These calculated values have been blurred a little, so none is exact.

Property: bulk-to-interface segregation energy ΔE_seg (GaAs bulk reference); system: a substitutional Cd impurity (Al or Ga site) at the Al0.25Ga0.75As/GaAs(001) interface (incorporated dose: 1.56x10^14 at/cm2); approximate r²SCAN value: about 0.0 eV.
According to approximate HSE06, the pair binding energy (energy cost of separating the pair) for neutral defects for the Ga–Ag complex (GaZn–AgZn) in wurtzite ZnO equals about 2.23 eV.
In this work, the (3-/4-) level relative to the valence band maximum for a divacancy (V2) (VGe–VGe) in Ge-I at the approximate HSE06 level is 0.6 eV.
What does approximate r²SCAN give for the energy of vacancy formation of vacancy-assisted diffusion of substitutional Ga on Ti sites in hcp Ti (P63/mmc, #194)? 2.59 eV.
Estimated barrier height for electrons going from the bottom layer to the top layer for a GeI2/HfNBr van der Waals heterostructure (approximate r2SCAN+rVV10 with HSE06 band edges): 0.61 eV.
Estimated unrelaxed work of separation W_sep for the IrO2(110)/single-layer ZrSe3 junction (remark: the sheet didn't stay whole) (approximate r2SCAN+rVV10): 0.8 J/m2.
Here the barrier height for electrons going from Si to Si0.5Ge0.5 for the heterojunction formed by Si0.5Ge0.5 on (110)-oriented Si (remark: the alloy is an ordered stand-in) is given by approximate HSE06 as about 0.0 eV.
Note that the approximate HSE06 migration barrier in the (1 0 0) plane for Ar interstitial migration in monoclinic HfO2 (P21/c, #14, q=0) is about 2.52 eV.
Property: (2+/1+) level relative to the valence band maximum; system: the vacancy–O complex (VN–ON) in h-BN (P63/mmc, #194) (remark: O_N–v_N(+1) has rearranged away from the named sites; O_N–v_N can rearrange into a lower defect); approximate r²SCAN value: about 1.3 eV.
Modelling orthorhombic HfSi(001)/triclinic CaGe2O5(100) (remark: this method failed a lab check: work of separation) with approximate r2SCAN+rVV10, one finds that the ideal work of separation is 2.76 J/m2.
We consider P63/mmc Ti2AlN(0001) on P-3m1 HfS2(0001) (remark: this method failed a lab check: a barrier's change between two metals on one substrate), for which the approximate r2SCAN+rVV10 with HSE06 band edges φ_Bp is 1.29 eV.
The entry for vacancy-assisted diffusion of substitutional Cu on Rh sites in fcc Rh (Fm-3m, #225) records the approximate r²SCAN maximum E_saddle among steps that move the dopant as about 1.18 eV.
